Estimated by a model fitted to DFT

{"formula": "rutile SnO2", "sg": "P42/mnm", "case": "Cl_O substitutional defect adjacent to the Mg-on-Sn substitution", "xc": "ML-predicted HSE06", "remark": "shallow levels aren't counted", "transition level above valence band (0/-1) [eV]": 1.14}
{"formula": "rhombohedral LaAlO3", "sg": "R-3c", "case": "nearest-neighbour pair of the Nb-on-La substitution and one Na atom in an interstitial position", "xc": "ML-HSE06", "energy released by the reaction Nb_La(+1) + Na_i(+1) → Nb_La–Na_i(+2) [eV]": 0.19}
{"formula": "HfSiO4", "sg": "I41/amd", "case": "nearest-neighbor pair of Sn on the Si site and an In atom occupying a Si site", "xc": "surrogate HSE06", "binding energy (attraction positive) for In_Si(+1) + Sn_Si(0) → In_Si–Sn_Si(+1) [eV]": 0.12}
{"formula": "GeO2", "sg": "P3121", "case": "mobile interstitial Cr in the +1 charge state, α-quartz", "xc": "ML-estimated HSE06", "diffusion barrier [eV]": 0.34}
{"formula": "C-type Sc2O3", "case": "Mg at a site normally held by Sc immediately neighbouring C on the O sublattice", "xc": "surrogate HSE06", "pair binding energy (C_O(+4) + Mg_Sc(-1) → C_O–Mg_Sc(+3)) [eV]": 2.06}
{"formula": "monoclinic ZrO2", "case": "nearest-neighbour configuration of one F atom in an interstitial position and Ag substituting for Zr", "xc": "estimated HSE06", "charge-conserving binding energy for Ag_Zr(0) + F_i(+1) → Ag_Zr–F_i(+1) [eV]": 1.16}
{"formula": "wurtzite AlN", "sg": "P63mc", "case": "Ti substituting for Al paired with a single Na interstitial at nearest-neighbour distance", "xc": "ML-HSE06", "association energy for Ti_Al(+1) + Na_i(+1) → Ti_Al–Na_i(+2) [eV]": -0.44}
{"formula": "Al2O3", "sg": "R-3c", "case": "S hopping via vacancies, corundum, on O's site, paired with a vacancy of O, charge -2", "xc": "ML-predicted HSE06", "diffusion barrier [eV]": 5.41}
{"formula": "molybdenite (MoS2)", "sg": "P63/mmc", "case": "substitutional P on the S site as a nearest neighbour of the Si_Mo substitutional defect", "xc": "ML-HSE06", "remark": "shallow levels aren't counted", "0/-1 charge-state transition energy above the VBM [eV]": 0.2}
{"formula": "ZrSiO4", "sg": "I41/amd", "case": "Be on Si's site next to C on O's site", "xc": "ML-predicted HSE06", "remark": "shallow levels aren't counted", "(+2/+1) level measured from the valence band maximum [eV]": 3.32}
{"formula": "cubic In2O3", "case": "Ca-on-In substitution next to one Cr atom in an interstitial position", "xc": "estimated HSE06", "equilibrium binding energy at the conduction band's bottom [eV]": 0.77}
{"formula": "beta-Ga2O3", "sg": "C2/m", "case": "Cl on O's site next to interstitial Be", "xc": "surrogate HSE06", "remark": "shallow levels aren't counted", "energy of the +3/+1 transition above the valence band top [eV]": 3.67}
{"formula": "bixbyite Y2O3", "case": "Mo on Y's site next to interstitial F", "xc": "ML-HSE06", "remark": "shallow levels aren't counted", "+1/0 thermodynamic level (from VBM) [eV]": 2.92}
{"formula": "zinc-blende ZnS", "case": "nearest-neighbor pair of a Cl atom at an interstitial site and La at a Zn site", "xc": "surrogate HSE06", "remark": "shallow levels aren't counted", "transition level above valence band (+1/0) [eV]": 0.69}
{"formula": "GaN", "sg": "P63mc", "case": "Sr_Ga–V_Ga complex in the -4 charge state, wurtzite", "xc": "ML-estimated HSE06", "migration enthalpy [eV]": 2.61}
{"formula": "tetragonal SrTiO3", "case": "complex of a Ge_Sr substitution and a vacancy on the Sr site", "xc": "surrogate HSE06", "remark": "shallow levels aren't counted", "0/-2 level, VBM-referenced [eV]": 2.41}